Estimates, from a fitted model

For each compound: ML-estimated indentation hardness [GPa]; ML-estimated formation enthalpy [eV/atom]; ML-estimated volume per atom [Å³]; ML-estimated Debye temperature θ_D [K]
Ho2NdNbO7 is 8.7 -3.6 13.5 434
GeB6 (Pm-3m) is 20.4 0.32 10.1 567
CoAs0.97In0.03S is 12.0 -0.51 14.7 496
TiGe1.87Ga0.13 is 5.9 -0.48 16.1 439
LuFeB4 is 20.8 -0.64 9.2 680
ScCu3 (Cmcm) is 3.06 -0.22 14.1 333
B2Mo3 is 21.8 -0.42 11.4 604
Y2Se3 is 2.75 -2.1 28 246
Sb0.02Bi1.98Se3 is 1.20 -0.28 28 180
CoFePtCu is 2.66 -0.13 12.7 312
Pb0.9Fe0.07Nb1.93Ti0.1Ta0.01O6 is 4.71 -2.5 13.4 368
Pt0.96Ir0.04Sn0.85Sb0.12Bi0.035 is 6.1 -0.53 19.6 221
Re3P is 12.8 -0.21 13.8 360
CuDyEuS3 is 2.31 -1.9 22 266
Cs2Cu is 0.399 0.09 58 70.1